Estimated by a model fitted to DFT

When a film of orthorhombic Ru5Si3(010) on hexagonal TaB2(0001) is calculated with ML-estimated r2SCAN+rVV10, the interfacial work of separation is 5.3 J/m².
We ran ML-estimated r2SCAN+rVV10 on P42/nmc HgI2(001) on Fm-3m GeTe(100) and found that its interfacial work of separation is 0.3 J/m².
When a film of fcc Cu(110) on monoclinic ZnSiO3(100) is calculated with ML-estimated r2SCAN+rVV10 (remark: this method failed a lab check: work of separation), the interfacial work of separation is 1.6 J/m².
When Pnma GdGaO3(100) on Pbcm TlF(100) is calculated with ML-estimated r2SCAN+rVV10, the interfacial work of separation is 0.5 J/m².
When Co(0001) on Ca-ended CaSnO3(010) (orthorhombic perovskite structure) is calculated with ML-estimated r2SCAN+rVV10 (remark: this method failed a lab check: a work of adhesion's change between two substrates), the interfacial work of separation is 1.2 J/m².
We ran ML-estimated r2SCAN+rVV10 on a film of cubic ScPt3(110) on tetragonal Ti5Te4(110) and found that its interfacial work of separation is 2.4 J/m².
When Fddd TiSi2(111) on P-3m1 MgAl2C2(0001) is calculated with ML-estimated r2SCAN+rVV10 (remark: this method failed a lab check: work of separation), the interfacial work of separation is 1.4 J/m².
When P-421c Pd4Se(110) on Pnma ZrGe(110) is calculated with ML-estimated r2SCAN+rVV10, the interfacial work of separation is 3.5 J/m².
We ran ML-estimated r2SCAN+rVV10 on a film of cubic CoSi2(110) on tetragonal CuAlS2(103) (remark: this method failed a lab check: work of separation) and found that its interfacial work of separation is 1.6 J/m².
When a film of trigonal Sb2Te(0001) on palmierite-type Ba3P2O8(0001) is calculated with ML-estimated r2SCAN+rVV10 (remark: this method failed a lab check: work of separation), the interfacial work of separation is 0.2 J/m².
We ran ML-estimated r2SCAN+rVV10 on a film of tetragonal CuAu(101) on tetragonal AcOCl(001) (remark: this method failed a lab check: work of separation) and found that its interfacial work of separation is 0.5 J/m².
When a film of orthorhombic WP2(010) on B2 PrCd(100) is calculated with ML-estimated r2SCAN+rVV10, the interfacial work of separation is 3.1 J/m².
When a film of tetragonal Pd4Se(110) on cubic ErNiSb(110) is calculated with ML-estimated r2SCAN+rVV10 (remark: this method failed a lab check: work of separation), the interfacial work of separation is 3.1 J/m².
We ran ML-estimated r2SCAN+rVV10 on R32 Ni3S2(10-11) on R-3m B13C2(0001) and found that its interfacial work of separation is 2.5 J/m².
We ran ML-estimated r2SCAN+rVV10 on a film of rhombohedral Y2C(0001) on trigonal La2O2Se(01-11) (remark: this method failed a lab check: work of separation) and found that its interfacial work of separation is 1.3 J/m².
When a film of cubic LuPd(100) on monoclinic AlNbO4(001) is calculated with ML-estimated r2SCAN+rVV10 (remark: this method failed a lab check: work of separation), the interfacial work of separation is 2 J/m².
When a film of orthorhombic Zr2Se(010) on rhombohedral MoB2(01-12) is calculated with ML-estimated r2SCAN+rVV10, the interfacial work of separation is 3.5 J/m².
When a film of D0a Cu3Al(001) on orthorhombic Pd7Se4(110) is calculated with ML-estimated r2SCAN+rVV10, the interfacial work of separation is 2.6 J/m².
When a film of trigonal La2O3(0001) on rhombohedral BaTiO3(11-20) is calculated with ML-estimated r2SCAN+rVV10, the interfacial work of separation is 1.4 J/m².
We ran ML-estimated r2SCAN+rVV10 on a film of hexagonal VB2(10-11) on cubic Co3O4(110) (remark: this method failed a lab check: work of separation) and found that its interfacial work of separation is 2.6 J/m².
We ran ML-estimated r2SCAN+rVV10 on a film of hexagonal YSi2(10-11) on monoclinic ZrSe3(001) (remark: this method failed a lab check: work of separation) and found that its interfacial work of separation is 0.7 J/m².
We ran ML-estimated r2SCAN+rVV10 on a film of tetragonal K2UO4(001) on cubic PbS(111) and found that its interfacial work of separation is 0.3 J/m².
We ran ML-estimated r2SCAN+rVV10 on a film of face-centered cubic Au(110) on orthorhombic Sr2Nb2O7(010) (remark: this method failed a lab check: work of separation) and found that its interfacial work of separation is 0.7 J/m².
When a film of hexagonal PdTe(10-10) on hexagonal LiO(10-10) is calculated with ML-estimated r2SCAN+rVV10 (remark: this method failed a lab check: work of separation), the interfacial work of separation is 0.3 J/m².
We ran ML-estimated r2SCAN+rVV10 on Pm-3m CuAu3(111) on Pm-3m NdB6(111) and found that its interfacial work of separation is 2.1 J/m².
We ran ML-estimated r2SCAN+rVV10 on a film of tetragonal NdOBr(001) on cubic LiBr(100) and found that its interfacial work of separation is 0.3 J/m².
We ran ML-estimated r2SCAN+rVV10 on a film of trigonal TiSe2(0001) on B2 TmTl(111) and found that its interfacial work of separation is 1.8 J/m².
We ran ML-estimated r2SCAN+rVV10 on Pm-3m HfIr3(100) on P6/mmm VB2(10-11) and found that its interfacial work of separation is 4.9 J/m².
We ran ML-estimated r2SCAN+rVV10 on a film of orthorhombic InOF(101) on tetragonal PrOI(001) and found that its interfacial work of separation is 0.4 J/m².
When a film of monoclinic Sr2Ru3O10(100) on tetragonal LaCuOS(001) is calculated with ML-estimated r2SCAN+rVV10 (remark: this method failed a lab check: work of separation), the interfacial work of separation is 1.1 J/m².
We ran ML-estimated r2SCAN+rVV10 on a film of cubic FeNi3(100) on cubic Cs2PtCl6(100) (remark: this method failed a lab check: work of separation) and found that its interfacial work of separation is 0.4 J/m².
We ran ML-estimated r2SCAN+rVV10 on a film of tetragonal FePt(101) on orthorhombic BaAg2(011) and found that its interfacial work of separation is 1.9 J/m².